β-Al0.5In0.25Ga1.25O3/β-AlGaO3 on β-Al0.25In0.25Ga1.5O3(−201); an ML model of a dielectric-dependent hybrid + SOC (remark: this method failed a lab check); electron barrier from the first layer into the second: 0.49 eV
ErSi in contact with Ga$_2$AsP(001); ML-r2SCAN; interface energy: -0.45 J/m²
tetragonal HgAs$_2$ (P4$_1$2$_1$2); ML-r2SCANh; static dielectric constant: 18.1
orthorhombic K$_3$Li$_6$SbAs$_2$ (Pmmn); ML-HSE06; estimated band gap: 1.51 eV
hexagonal Fe$_2$Al$_5$ (P6$_3$/mmc), neutral vacancy on the Al sublattice, Al-rich; ML-r2SCAN; formation energy: 1.72 eV
monoclinic CaPtGa$_2$O$_5$ (C2/m), at 300 K; ML-r2SCAN; isotopically pure lattice thermal conductivity: 9.6 W/(m K)
(1 3 1)-oriented orthorhombic Y$_4$GeCBi surface (Cmcm); ML-r2SCAN; work function: 2.96 eV
MgSn5Te6PbSe (Cmc21), (100) surface, from the bulk band edges; ML-HSE06; ionization energy: 4.57 eV
cubic Nb$_3$Sb$_2$Te$_5$ (I$\bar{4}$3m), Y on the Te site; ML-DD-RSH-CAM (remark: further charges may be stable); transition level above valence band (+1/0): 0.46 eV
V2C on ZnS(001); ML-r2SCAN; interface energy: 1.23 J/m²
(10$\bar{1}$0)-oriented hexagonal Ta$_4$IrC$_3$ surface (P6$_3$/mmc); ML-PBEsol; work function: 4.18 eV
hexagonal LaPdAl$_9$ (P6$_3$/mmc); ML-r2SCAN; formation energy: -0.34 eV/atom